Surrogate-model predictions

{"formula": "I4/mcm Ta2Ni(110) on P42/mnm SnO2(101)", "xc": "ML-r2SCAN+rVV10", "remark": "this method failed a lab check: work of separation", "work of separation per unit area [J/m²]": 4.72}
{"formula": "film of Sn(100) on α-cristobalite-type SiO2(001)", "xc": "ML-r2SCAN+rVV10", "remark": "this method failed a lab check: a work of adhesion's change between two substrates", "interface separation energy [J/m²]": 1.15}
{"formula": "P43212 Cu2S(100) on F-43m AlP(110)", "xc": "ML-r2SCAN+rVV10", "work of separation per unit area [J/m²]": 0.92}
{"formula": "P213 CoSi(100) on P63/mmc Hf(10-10)", "xc": "ML-r2SCAN+rVV10", "work of separation per unit area [J/m²]": 4.05}
{"formula": "RuAl(110) (Pm-3m) deposited on MgB2(10-11) (P6/mmm)", "xc": "ML-r2SCAN+rVV10", "work of separation per unit area [J/m²]": 3.74}
{"formula": "P-4m2 Ga2AsP(112) [zincblende (110)] on P63/mmc MoS2(0001)", "xc": "ML-r2SCAN+rVV10", "work of separation per unit area [J/m²]": 0.26}
{"formula": "Zr3Al3C5(0001) (P63/mmc) deposited on Nd2O2S(0001) (P-3m1)", "xc": "ML-r2SCAN+rVV10", "remark": "this method failed a lab check: work of separation", "work of separation per unit area [J/m²]": 1.57}
{"formula": "Tb(10-10) (P63/mmc) deposited on PtGe2(010) (Pnnm)", "xc": "ML-r2SCAN+rVV10", "work of separation per unit area [J/m²]": 3.11}
{"formula": "film of AgMg(110) on Co-terminated CoSi(111)", "xc": "ML-r2SCAN+rVV10", "remark": "this method has passed no lab check, and failed one on pairs that react", "interface separation energy [J/m²]": 2.27}
{"formula": "Pt3Si(110) (C2/m) deposited on HfMo2(111) (Fd-3m)", "xc": "ML-r2SCAN+rVV10", "work of separation per unit area [J/m²]": 5.59}
{"formula": "Fm-3m TiC(100) on I41/amd Mo2N(001)", "xc": "ML-r2SCAN+rVV10", "work of separation per unit area [J/m²]": 4.63}
{"formula": "I-42d AgAlS2(101) on Pc Ag2ZnSiS4(010)", "xc": "ML-r2SCAN+rVV10", "work of separation per unit area [J/m²]": 0.46}
{"formula": "Ti3SiC2(10-12) (P63/mmc) deposited on FeGa3(101) (P42/mnm)", "xc": "ML-r2SCAN+rVV10", "remark": "this method failed a lab check: work of separation", "work of separation per unit area [J/m²]": 2.64}
{"formula": "film of Be(0001) on B2O3(01−11)", "xc": "ML-r2SCAN+rVV10", "remark": "this method failed a lab check: a work of adhesion's change between two substrates", "interface separation energy [J/m²]": 0.19}
{"formula": "ZrNi3(0001) (P63/mmc) deposited on BaI2(001) (Pnma)", "xc": "ML-r2SCAN+rVV10", "remark": "this method failed a lab check: work of separation", "work of separation per unit area [J/m²]": 0.91}
{"formula": "Cr3C2(001) (Pnma) deposited on TiB2(10-12) (P6/mmm)", "xc": "ML-r2SCAN+rVV10", "work of separation per unit area [J/m²]": 4.7}
{"formula": "MoC(11-20) (P-6m2) deposited on HfH2(101) (I4/mmm)", "xc": "ML-r2SCAN+rVV10", "work of separation per unit area [J/m²]": 3.63}
{"formula": "ThIr5(0001) (P6/mmm) deposited on PtCoO2(01-12) (R-3m)", "xc": "ML-r2SCAN+rVV10", "work of separation per unit area [J/m²]": 3.23}
{"formula": "ThGe(100) (Fm-3m) deposited on NiGe(011) (Pnma)", "xc": "ML-r2SCAN+rVV10", "work of separation per unit area [J/m²]": 1.93}
{"formula": "MoO3(100) (Pnma) deposited on Rb2PtS2(011) (Immm)", "xc": "ML-r2SCAN+rVV10", "work of separation per unit area [J/m²]": 0.64}
{"formula": "IrSi(010) (Pnma) deposited on Y6WO12(11-20) (R-3)", "xc": "ML-r2SCAN+rVV10", "remark": "this method failed a lab check: work of separation", "work of separation per unit area [J/m²]": 1.43}
{"formula": "Cu2ZnGeSe4(001) (I-42m) deposited on Ag2SO4(011) (Fddd)", "xc": "ML-r2SCAN+rVV10", "work of separation per unit area [J/m²]": 0.77}
{"formula": "AlNbO4(001) (C2/m) deposited on SnSe(100) (Pnma)", "xc": "ML-r2SCAN+rVV10", "work of separation per unit area [J/m²]": 0.32}
{"formula": "TmTl(110) (Pm-3m) deposited on CaCd2As2(0001) (P-3m1)", "xc": "ML-r2SCAN+rVV10", "remark": "this method failed a lab check: work of separation", "work of separation per unit area [J/m²]": 1.36}